Estimates from a network trained on simulations for known or invented materials.

With ML-DFT (r2SCAN), we obtain for amorphous Bi<sub>0.1</sub>Ge<sub>0.18</sub>Te<sub>0.19</sub>S<sub>0.53</sub> (remark: a learned potential made the glass) a static dielectric constant of 12.4.

Calculations on P-4m2 AlInAs2(100) [zincblende (110)] on Fm-3m Xe(100) with ML-r2SCAN+rVV10 (remark: this method failed a lab check) yield a work of separation of 0.14 J/m².

With ML-HSE06+D3, we obtain for AcIrSeS2 (space group Pnma) a static dielectric constant of 17.5.

With ML-DFT (r2SCAN), we obtain for Sr<sub>3</sub>IrC<sub>4</sub> (space group No. 6) a shear modulus of 29.9 GPa.

Calculations on single-layer SnS in contact with RhTe<sub>2</sub> with ML-r2SCAN+rVV10 with HSE06 band edges (remark: this method failed a lab check) yield an electron barrier of 1.53 eV.

With ML-r2SCAN+rVV10, we obtain for BaAg<sub>2</sub>GeSe<sub>3</sub>Te (space group No. 1) a shear modulus of 14.1 GPa.

With ML-r2SCAN+U and HSE06, we obtain for LaInO<sub>3</sub> (space group No. 62) a static dielectric constant of 23.8.

Calculations on Cu24Al7Pb (space group Imm2) with ML-DFT (r2SCAN) yield a formation energy of -0.12 eV/atom.

With an ML model of the study of a defect (r2SCAN+rVV10, against HSE06's band edges), we obtain for an interstitial silver atom (Ag<sub>i</sub>) in SiTeSe (space group No. 14) (remark: further charges may be stable) a defect's formation energy in mid-gap, under the growth that favours it of 0.79 eV.

With ML-DFT (r2SCAN), we obtain for SrLa<sub>2</sub>BeO<sub>5</sub> (space group No. 14) a mean electron effective mass of 2.06 m_e.

With ML-DFT (r2SCAN), we obtain for a stack with a mixed oxide of germanium (75%) and calcium (25%) between amorphous SiO<sub>2</sub> and amorphous HfO<sub>2</sub> (remark: a learned potential made the glass; this method failed a lab check; the HfO2 is largely crystalline) a threshold shift of -0.295 V.

Calculations on a Fe<sub>2</sub>P contact to α-Ga<sub>2</sub>O<sub>3</sub>(11-20) with ML-r2SCAN with HSE06 band edges (remark: this method failed a lab check) yield an electron barrier of 0.66 eV.

Calculations on an indium antisite on the tellurium site (InTe) in In<sub>6</sub>TeO<sub>12</sub> (space group No. 148) (in the growth that favours it most) with ML-r2SCAN with HSE06 band edges (remark: further charges may be stable) yield a formation energy with Fermi level in mid gap of 5.99 eV.

Calculations on Er on Pd's site in Na2PdV2O7 (space group C2/c) with ML-DD-RSH-CAM (remark: further charges may be stable; 4f levels left out) yield a transition level above valence band (+1/0) of 2.46 eV.

Calculations on Na vacancy in NaLiBe3O4 (space group C2/m) with ML-hybrid DFT (HSE06) (remark: further charges may be stable) yield a transition level above valence band (0/-1) of 0.64 eV.

Calculations on GdAg<sub>9</sub>Au<sub>17</sub> (space group No. 47) with ML-DFT (r2SCAN) yield a bulk modulus of 126 GPa.

With ML-DFT (r2SCAN), we obtain for Mg6SiCl16 (space group I-43m) a bulk modulus of 21.8 GPa.

With ML-r2SCAN+rVV10, we obtain for monolayer WS2 on Ta(110) a unrelaxed work of separation of 1.81 J/m².

With ML-r2SCAN+rVV10, we obtain for a neutral vacancy on the tungsten sublattice (VW) in ordered W<sub>0.875</sub>Mo<sub>0.125</sub>Se<sub>2</sub> (space group No. 187) (W-rich) a formation energy of 5.48 eV.

Calculations on Y<sub>20</sub>Zr<sub>7</sub>N<sub>26</sub> (space group No. 160) with ML-DFT (r2SCAN) yield an estimated band gap of 0.00 eV.

With ML-DFT (r2SCAN), we obtain for amorphous Si67Ta28Ti5 oxide (remark: a learned potential made the glass) a formation energy of -2.93 eV/atom.

Calculations on Lu<sub>3</sub>ZrC<sub>3</sub> (space group No. 214) with ML-DFT (r2SCAN) yield an estimated band gap of 0.00 eV.

Calculations on the junction between Sr<sub>0.5</sub>Ca<sub>0.5</sub>TiO<sub>3</sub> and BaSnO<sub>3</sub> grown on Sr<sub>0.5</sub>Ca<sub>0.5</sub>TiO<sub>3</sub>(001) with an ML model of a dielectric-dependent hybrid + SOC (remark: this method failed a lab check) yield a hole barrier from the first layer into the second of 0.82 eV.

With ML-DFT (r2SCAN), we obtain for Al<sub>7</sub>Co(BiF<sub>4</sub>)<sub>8</sub> (space group No. 1) a formation energy of -2.95 eV/atom.